A fitted model's guesses for materials that may not exist

S vacancy in Sr4MnS5 (I4/m) was studied in ML-r²SCAN with HSE06 band edges (remark: further charges may be stable), where its transition level above valence band (+1/0) equals 2.42 eV.

The Cr_Mn defect in monoclinic MnNBr3 (C2/m, monoclinic) was studied in ML-r²SCAN with HSE06 band edges (remark: further charges may be stable), where its transition level above valence band (+1/0) equals 0.82 eV.

Within ML-r²SCAN with HSE06 band edges, the S_i defect in orthorhombic Cd2SeS (Pmc2_1, orthorhombic) (remark: further charges may be stable) is found to have a transition level above valence band (+1/0) of 0.40 eV.

Rb on Ag's site in RbAgF4 (I4/mcm) was studied in ML-r²SCAN with HSE06 band edges (remark: further charges may be stable), where its transition level above valence band (+1/0) equals 1.24 eV.

Within ML-HSE06, the F_O defect in triclinic MoNdO4Br (P-1, triclinic) (remark: further charges may be stable; 4f levels left out) is found to have a transition level above valence band (+1/0) of 1.91 eV.

Within ML-r²SCAN with HSE06 band edges, O vacancy in Ca5V3O12F (P63/m) (remark: further charges may be stable) is found to have a transition level above valence band (+1/0) of 4.34 eV.

The C_P defect in monoclinic SnAu3P7 (P2_1/m, monoclinic) was studied in ML-DD-RSH-CAM (remark: further charges may be stable), where its transition level above valence band (+1/0) equals 0.01 eV.

The S_O defect in rhombohedral MgCO3 (magnesium carbonate) (R-3c, rhombohedral) was studied in ML-HSE06 (remark: further charges may be stable), where its transition level above valence band (+1/0) equals 1.56 eV.

Within ML-HSE06, the Se_i defect in monoclinic CaSe2C2N2 (C2/c, monoclinic) (remark: further charges may be stable) is found to have a transition level above valence band (+1/0) of 0.57 eV.

The Va_N defect in orthorhombic LaN6 (Fddd, orthorhombic) was studied in ML-HSE06 (remark: further charges may be stable), where its transition level above valence band (+1/0) equals 2.94 eV.

F on Se's site in Ba2B4Se13 (P21/c) was studied in ML-HSE06 (remark: further charges may be stable), where its transition level above valence band (+1/0) equals 0.71 eV.

The F_Se defect in orthorhombic CsAs2Se3 (Pnma, orthorhombic) was studied in ML-HSE06 (remark: further charges may be stable), where its transition level above valence band (+1/0) equals 1.34 eV.

The P_K defect in tetragonal ZnLiKGeP4 (I-4, tetragonal) was studied in ML-r²SCAN+rVV10 with HSE06 band edges (remark: further charges may be stable), where its transition level above valence band (+1/0) equals 0.65 eV.

Within ML-DD-RSH-CAM, the Va_O defect in tetragonal Sc2Ni3O6 (I4/mmm, tetragonal) (remark: further charges may be stable) is found to have a transition level above valence band (+1/0) of 3.24 eV.

Within ML-r²SCAN with HSE06 band edges, the Zn_Hf defect in triclinic HfTiO4 (hafnium titanate) (P-1, triclinic) (remark: further charges may be stable) is found to have a transition level above valence band (+1/0) of 0.99 eV.

Within ML-r²SCAN+rVV10 with HSE06 band edges, the Tb_Ca defect in orthorhombic Bi2CaBa2 (Cmc2_1, orthorhombic) (remark: further charges may be stable; 4f levels left out) is found to have a transition level above valence band (+1/0) of 1.37 eV.

The H_i defect in monoclinic Bi4Ti3O12 (bismuth titanate) (Pc, monoclinic) was studied in ML-HSE06 (remark: further charges may be stable), where its transition level above valence band (+1/0) equals 3.16 eV.

Within ML-HSE06, the Li_i defect in rhombohedral Pt2RbS3 (R-3m, rhombohedral) (remark: further charges may be stable) is found to have a transition level above valence band (+1/0) of 1.88 eV.

Within ML-HSE06, the Al_Cd defect in monoclinic CdMg2Se3 (Cc, monoclinic) (remark: further charges may be stable) is found to have a transition level above valence band (+1/0) of 2.90 eV.

Within ML-r²SCAN with HSE06 band edges, the Ni_Ag defect in rhombohedral Ag3NSeO3 (R3c, rhombohedral) (remark: further charges may be stable) is found to have a transition level above valence band (+1/0) of 1.39 eV.

The O_i defect in cubic Eu2Sn2O7 (europium stannate) (Fd-3m, cubic) was studied in ML-r²SCAN with HSE06 band edges (remark: further charges may be stable), where its transition level above valence band (+1/0) equals 0.76 eV.

Interstitial Zr in Mg2ZrO4 (Pnma) was studied in ML-r²SCAN with HSE06 band edges (remark: further charges may be stable), where its transition level above valence band (+1/0) equals 5.01 eV.

Within ML-HSE06, the K_Ba defect in orthorhombic AgHoBaTe3 (Cmcm, orthorhombic) (remark: further charges may be stable; 4f levels left out) is found to have a transition level above valence band (+1/0) of 0.01 eV.

The F_S defect in cubic spinel In5AgS8 (F-43m, cubic) was studied in ML-HSE06 (remark: further charges may be stable), where its transition level above valence band (+1/0) equals 0.90 eV.